Estimates, from a fitted model

For each compound: ML-estimated modulus of rigidity [GPa]; ML-estimated Debye temperature [kelvin]; ML-estimated melting point T_m [kelvin]
MgAgAs$_3$O$_9$ 39.5 405 1106
BaDy$_2$In$_2$O$_7$ (barium dysprosium indium oxide) 68 405 2108
TeRu$_3$ 70 290 1589
Y4N2S3 40.9 347 2038
TlCdBiSe$_3$ (thallium cadmium bismuth selenide) 16.3 155 935
Ti$_{0.9}$Mn$_{0.1}$ZnO$_3$ (titanium manganese zinc oxide) 72 544 1595
Pd-Pt compound Pd$_4$Pt 54 265 1759
CaMn0.3673Co1.1018Ni0.391As2 [I4/mmm] 38.1 250 1272